melt-quenched amorphous W0.7In0.3O2.55; ML-r2SCAN+rVV10 (remark: a learned potential made the glass); formation energy per atom: -2.17 eV per atom
a-SiO2/a-HfO2 (oxide layer: 75% Po + 25% Ba); ML-DFT-r2SCAN (remark: a learned potential made the glass; this method failed a lab check; the HfO2 is largely crystalline); ΔVt: -1.049 V